Compound, Space group, Case, Method, Remark, Result
Sc3MgZr2, P4/mmm, (001) surface, ML-r2SCAN+rVV10, -, surface energy 1.19 J/m2
amorphous Al55Hf45 oxynitride with 81% N, -, -, ML-r2SCAN+rVV10, a learned potential made the glass, density 6.84 g/cm³
Li5Dy4Re4O16F, I-4, -, ML-r²SCAN, -, hole mass 8.7 m_e
tetragonal MgGa2SiSb4, "I-4, #82", -, "ML-r2SCAN+rVV10, quasi-harmonic to first order", -, mean linear thermal expansion at 300 K by r2SCAN 5.7 10⁻⁶/K